amorphous hafnium aluminum silicon oxide (Hf0.47Al0.28Si0.25O1.86); ML-r2SCAN with HSE06's shift (remark: a learned potential made the glass; this method failed a lab check); estimated Tauc bandgap E_g 5.85 eV
ScPSe4 in bilayer form; ML-r2SCAN+rVV10 (remark: this method failed a lab check); work of separation W_sep 0.249 J m-2
magnesium aluminum nitride Mg15Al2N2 (space group P3m1, #156); ML-r2SCAN meta-GGA; shear elastic modulus 28.3 GPa
amorphous tantalum germanium oxide (Ta0.96Ge0.04O2.48); ML-r2SCAN meta-GGA (remark: a learned potential made the glass); ε(0) 18.7
Al0.125Ga0.875P/AlAs heterojunction, strained to InSb (001); ML-HSE06+SOC (remark: this method failed a lab check); conduction band lineup (second layer measured from the first layer) 0.51 eV
YCuO2 (space group R-3m), (01-12) surface, from the bulk band edges; ML-HSE06 hybrid DFT; IP 5.41 eV
AgGe2P (space group R-3m, #166), (10-11) facet; ML-r2SCAN meta-GGA; electron work function 4.74 eV
InGaAs2 (space group P-4m2), In on Ga's site; ML-r2SCAN with HSE06 band edges (remark: further charges may be stable); (+/0) defect level above the top of the valence band 0.01 eV
rhodium zirconium oxide Rh2Zr2O7 (space group Fd-3m, #227); ML-r2SCAN, over all directions; average electron effective mass 1.01 m₀
FeSe2O5 (space group C2/c), F on O's site; ML-r2SCAN+rVV10 with HSE06 band edges (remark: further charges may be stable); (+/0) defect level above the top of the valence band 1.43 eV
interface between Ga0.9Tb0.1O1.5 and GaN; ML-r2SCAN with hybrid band edges (remark: a learned potential made the glass; this method failed a lab check; 4f levels left out); conduction band lineup (insulator measured from the semiconductor) 0.51 eV
amorphous tantalum silicon oxide (Ta0.97Si0.03O2.485); ML-r2SCAN with HSE06's shift (remark: a learned potential made the glass; this method failed a lab check); estimated Tauc bandgap E_g 4.68 eV
praseodymium titanium nitride Pr8TiN6 (space group R-3, #148), (0001) facet; ML-DFT (PBEsol); electron work function 3.61 eV
amorphous Hf42Nb22Ga18Ba18 oxide; ML-r2SCAN+rVV10 (remark: a learned potential made the glass); density 6.65 g/cm³
Th2Sn (space group I4/mcm), (111) surface; ML-r2SCAN meta-GGA; electron work function 3.43 eV
SiO2/HfO2 (amorphous, oxide dipole layer with Tb/Nd = 50/50); ML-r2SCAN meta-GGA (remark: a learned potential made the glass; this method failed a lab check; the HfO2 is largely crystalline); threshold-voltage change (ΔV_TH) -0.508 V